Estimated by a model fitted to DFT

1. alpha-quartz O<sub>2</sub>Si, pair made of gallium replacing oxygen and nitrogen replacing oxygen: surrogate HSE06 (remark: shallow levels aren't counted) (3+/2+) thermodynamic transition level above the valence band edge 0.38 eV
2. C-type O<sub>3</sub>Y<sub>2</sub>, pair made of gallium replacing oxygen and silicon replacing oxygen: surrogate HSE06 (remark: shallow levels aren't counted) (6+/3+) thermodynamic transition level above the valence band edge 1.8 eV
3. A-type La<sub>2</sub>O<sub>3</sub>, pair made of the lanthanum vacancy and nickel at an interstitial site: estimated HSE06 (remark: shallow levels aren't counted) (+/0) thermodynamic transition level above the valence band edge 1.13 eV
4. wurtzite AlN, pair made of rhenium replacing aluminum and the nitrogen vacancy: ML-HSE06 (remark: shallow levels aren't counted) (-/2-) thermodynamic transition level above the valence band edge 4.9 eV
5. hexagonal GaN, pair made of tin replacing gallium and lithium at an interstitial site: ML-estimated HSE06 (remark: shallow levels aren't counted) (2+/0) thermodynamic transition level above the valence band edge 3.04 eV
6. Si-I, pair made of a substitutional arsenic dopant and vanadium at an interstitial site: ML-HSE06 (remark: shallow levels aren't counted) (+/0) thermodynamic transition level above the valence band edge 0.82 eV
7. 4H-CSi (P6<sub>3</sub>mc), pair made of chlorine replacing carbon and lithium at an interstitial site: surrogate HSE06 (remark: shallow levels aren't counted) (2+/+) thermodynamic transition level above the valence band edge 2.3 eV
8. zinc-blende InP, pair made of carbon replacing phosphorus and lithium replacing indium: estimated HSE06 (remark: shallow levels aren't counted) (+/0) thermodynamic transition level above the valence band edge 0.12 eV